Output of a DFT surrogate for real and hypothetical materials (not first-principles results):

[ML-RPBE] (001) CoMn5 surface (space group P4/mmm): energy of adsorption of OH (GGA-RPBE) = -0.85 eV
[ML-DFT (r2SCAN)] BaZn6O17As4 (space group R-3m): enthalpy of formation = -1.67 eV/atom
[ML-DFT (r2SCAN)] largely disordered Ag3Ru on amorphous Al2O3 (remark: a learned potential made the glass): work of separation W_sep without relaxation = 0.93 J/m²
[ML-r2SCAN+rVV10] a-(La2O3)0.493(SiO2)0.507 (remark: a learned potential made the glass): Young's modulus of elasticity = 78 GPa
[ML-r2SCAN+rVV10 with HSE06 band edges] Ir2SiTe3 (space group P21), Ni on Si's site, in the growth that favours it most (remark: further charges may be stable): defect formation energy at mid-gap = 1.73 eV
[ML-r2SCAN with HSE06's shift] a-(B2O3)0.352(SiO2)0.438(Al2O3)0.211 (remark: a learned potential made the glass; this method failed a lab check): predicted Tauc gap = 7.18 eV
[ML-r2SCAN+rVV10 with HSE06 band edges] monolayer SnO on a PtTe2 electrode (remark: this method failed a lab check): n-SBH = 2.05 eV
[ML-DFT (r2SCAN)] Au2Pt3 (space group R-3m): enthalpy of formation = 0.04 eV/atom